Learned estimates of DFT results for real and hypothetical materials (not simulated directly)

a cubic MgS (100)/rhombohedral Al$_2$O$_3$ (01-12) junction was studied in ML-r²SCAN+rVV10 with HSE06 band edges, where its valence band offset of MgS with respect to Al$_2$O$_3$ equals 2.27 eV.

a MgCu$_2$/SiGe (100) Schottky contact was studied in ML-r2SCAN meta-GGA, where its interface energy equals 0.62 J/m².

a-Al$_2$O$_3$-GeO$_2$ (43.9 mol% Al$_2$O$_3$, balance GeO$_2$) was studied in ML-r2SCAN meta-GGA (remark: a learned potential made the glass), where its total dielectric constant (electronic + ionic) equals 8.7.

A cesium self-interstitial (Cs$_{i}$) in CsTmS$_2$ (R-3m, No. 166) was studied in ML-DD-RSH-CAM (remark: further charges may be stable; 4f levels left out), where its (0/1+) charge transition level above the VBM equals 3.70 eV.

Within ML-r2SCAN meta-GGA, MgHfNiZn (F-43m, No. 216) is found to have a predicted bandgap of 0.00 eV.

Within ML-HSE06 + SOC, an In$_{0.25}$Al$_{0.75}$P/GaP heterostructure, (110) orientation, at the in-plane lattice constant of GaAs (remark: this method failed a lab check) is found to have a valence band offset of In$_{0.25}$Al$_{0.75}$P with respect to GaP of -0.50 eV.

Within ML-r²SCAN+rVV10 with HSE06 band edges, Fm-3m Pt(110) on Amm2 BaTiO3(100) (remark: this method failed a lab check) is found to have an E$_c$ − E$_F$ at the interface of 0.67 eV.

amorphous SiO2/HfO2 with an oxide layer of 75% Sn and 25% Nd was studied in ML-r2SCAN meta-GGA (remark: a learned potential made the glass; this method failed a lab check; the HfO2 is largely crystalline), where its gate threshold voltage shift equals -0.168 V.

CaLaNiN$_2$ (Pnma, No. 62) was studied in ML-r2SCAN meta-GGA, where its bulk elastic modulus equals 105 GPa.

The hydrogen interstitial (H$_{i}$) in ordered BeTe$_{0.8}$S$_{0.2}$ (Imm2, No. 44) (at the chemical potential limit most favorable to the defect) was studied in ML-r²SCAN+rVV10 with HSE06 band edges (remark: further charges may be stable), where its energy of defect formation with the Fermi level at the gap centre equals 1.65 eV.

a-Ge$_{48}$S$_{41}$Sb$_{11}$ was studied in ML-r²SCAN with HSE06's shift (remark: a learned potential made the glass; this method failed a lab check), where its predicted Tauc gap energy E$_T$ equals 0.71 eV.

a PdSb/Ga$_2$AsP (001) Schottky contact was studied in ML-r2SCAN meta-GGA, where its interface energy equals 0.81 J/m².

a LaGaO$_3$/BaTiO$_3$ heterostructure, (001) orientation, at the in-plane lattice constant of SrHfO$_3$ was studied in an ML model of a dielectric-dependent hybrid + SOC (remark: this method failed a lab check), where its conduction band offset of BaTiO$_3$ with respect to LaGaO$_3$ equals -1.87 eV.

Within ML-r2SCAN meta-GGA, CaHg$_2$F$_6$ (P4$_2$/mnm, No. 136) is found to have a hole effective mass of 2.49 m_e.

BaLuGe4N7 (P63mc) was studied in ML-r2SCAN meta-GGA, where its hole effective mass equals 2.18 m_e.

Within ML-r2SCAN meta-GGA, Sr5GeP2 (C2) is found to have a bulk elastic modulus of 33.0 GPa.

Within ML-r2SCAN meta-GGA, an Y$_4$MgMn$_3$O$_{12}$(1-12) slab (P-1, No. 2) is found to have an IP of 4.96 eV.

the CdTa/ZrO$_2$ interface was studied in ML-r2SCAN meta-GGA (remark: a learned potential made the glass), where its unrelaxed work of separation equals 0.97 J/m².

Nb4N5 on Si(110) was studied in ML-r2SCAN meta-GGA, where its interface energy equals 1.40 J/m².

Within ML-BEEF-vdW, on RPBE's structures, a Zr$_6$FeS$_2$(10-10) slab (P-62m, No. 189) is found to have a ΔE$_{ads}$ of H* (DFT, BEEF-vdW) of -1.09 eV.

Within ML-HSE06 + SOC, an In$_{0.8125}$Ga$_{0.1875}$As/AlSb heterostructure, (001) orientation, at the in-plane lattice constant of GaAs (remark: this method failed a lab check) is found to have a conduction band offset of AlSb with respect to In$_{0.8125}$Ga$_{0.1875}$As of 0.55 eV.

ScSiTe (Pmmm, No. 47) was studied in ML-r²SCAN+rVV10, where its plasma frequency ω$_p$ equals 4.74 eV.

Within an ML model of a dielectric-dependent hybrid + SOC, a KNb$_{0.5}$Sb$_{0.5}$O$_3$/YLuO$_3$ heterostructure, (001) orientation, at the in-plane lattice constant of SrSnO$_3$ (remark: this method failed a lab check) is found to have a conduction band offset of YLuO$_3$ with respect to KNb$_{0.5}$Sb$_{0.5}$O$_3$ of 2.69 eV.

In$_3$YGe$_4$ (P4/mmm, No. 123) was studied in ML-r2SCAN meta-GGA, where its predicted bandgap equals 0.00 eV.